Machine-learning estimates, not calculations

antiferrodistortive SrTiO3, Al_Sr-Ga_O complex by ML-HSE06 => energy released by the reaction Al_Sr(+1) + Ga_O(-1) → Al_Sr–Ga_O(0) 0.96 eV
2H-WSe2 (P63/mmc), hafnium atom occupying a tungsten site next to nitrogen on the selenium site by ML-estimated HSE06 => binding energy associated with Hf_W(0) + N_Se(0) → Hf_W–N_Se(0) 0.47 eV
polar orthorhombic HfO2, complex of a Re atom occupying a Hf site and a S_O substitution by estimated HSE06 => binding energy (positive if they attract) (Re_Hf(-2) + S_O(0) → Re_Hf–S_O(-2)) 1.15 eV
wurtzite GaN (P63mc), nearest-neighbour configuration of the Al-on-Ga substitution and Cl occupying one N site by estimated HSE06 => Fermi-level-dependent binding energy at the valence band's top 0 eV
alpha-quartz SiO2 (P3221), Te on the O sublattice and the Be_i defect on neighbouring sites by ML-predicted HSE06 => charge-conserving binding energy for Te_O(0) + Be_i(+2) → Te_O–Be_i(+2) 0.69 eV
β-Ga2O3, Zn substituting for Ga and Nb on the Ga sublattice on neighbouring sites by ML-estimated HSE06 => binding energy (positive if they attract) (between neutral defects) 3.2 eV
sphalerite ZnTe, 1NN complex of Cl substituting for Te with Be on the Zn sublattice by estimated HSE06 => binding energy evaluated at mid-gap 0.15 eV
θ-Al2O3, Ti atom occupying an Al site beside C at an Al site by ML-HSE06 => complex binding energy, C_Al(-2) + Ti_Al(-1) → C_Al–Ti_Al(-3) 0.67 eV
wurtzite BeO (P63mc), B occupying one Be site and Si substituting for Be side by side by ML-HSE06 => binding energy (positive if they attract) (between neutral defects) 1.33 eV
InGaZnO4 (P2/m), Sc on In's site next to Sn on Zn's site, an ordered alloy by ML-predicted HSE06 => neutral-state association energy 0.05 eV
monoclinic ZrO2, Ni_Zr-Cl_i pair by ML-estimated HSE06 => charge-conserving binding energy for Ni_Zr(+1) + Cl_i(+1) → Ni_Zr–Cl_i(+2) 0.84 eV
h-BN, Nb-on-B substitution immediately neighbouring substitutional Fe on the B site by surrogate HSE06 => binding energy for all-neutral constituents 1.38 eV
bixbyite In2O3, Ca on In's site next to Zn on In's site by ML-predicted HSE06 => complex binding energy, Ca_In(-1) + Zn_In(-1) → Ca_In–Zn_In(-2) -0.33 eV
Hf0.5Zr0.5O2 in hafnia's polar orthorhombic form, with Hf and Zr in alternate (001) planes, P on Hf's site next to Si on Hf's site by ML-predicted HSE06 => binding energy of the complex formed via P_Hf(+1) + Si_Hf(0) → P_Hf–Si_Hf(+1) 0.94 eV
cubic Sc2O3, first-neighbour pair formed by Sn on the Sc sublattice and Mo on the Sc sublattice by ML-HSE06 => binding energy, neutral complex from neutral partners 0.98 eV
quartz-type GeO2, one Be atom in place of a host Ge atom in the first coordination shell of the Be_Ge substitutional defect by ML-estimated HSE06 => pair binding energy (Be_Ge(-1) + Be_Ge(-1) → Be_Ge–Be_Ge(-2)) 0.79 eV
silicon, Al on Si's site next to interstitial Mn by ML-estimated HSE06 => binding energy (positive if they attract) (Al_Si(-1) + Mn_i(+1) → Al_Si–Mn_i(0)) 0.73 eV
C-type Y2O3, one C atom in an interstitial position as a nearest neighbour of substitutional Hf on the Y site by ML-estimated HSE06 => charge-conserving binding energy for Hf_Y(+1) + C_i(+2) → Hf_Y–C_i(+3) -0.1 eV
Si2N2O (Cmc21), C substituting for N next to Sn on the Si site by ML-estimated HSE06 => neutral complex dissociation energy 0.11 eV
zircon-type HfSiO4, first-neighbour pair formed by Mg at a site normally held by Hf and Al on the Si sublattice by ML-estimated HSE06 => charge-conserving binding energy for Al_Si(-1) + Mg_Hf(-2) → Al_Si–Mg_Hf(-3) -0.74 eV
A-type La2O3, substitutional Ge on the La site immediately neighbouring Zn occupying one La site by ML-HSE06 => reaction energy gain for Ge_La(-3) + Zn_La(-3) → Ge_La–Zn_La(-6) -0.48 eV
β-Si3N4, nearest-neighbor pair of an O_i interstitial and substitutional In on the Si sublattice by ML-HSE06 => reaction energy gain for In_Si(0) + O_i(0) → In_Si–O_i(0) 0.71 eV
4H-SiC, As_C-O_C pair by surrogate HSE06 => energy released by the reaction As_C(+1) + O_C(+2) → As_C–O_C(+3) -0.77 eV
bulk 2H-WS2, Hf_W-Li_i pair by surrogate HSE06 => defect-pair binding energy for Hf_W(-1) + Li_i(+1) → Hf_W–Li_i(0) 0.59 eV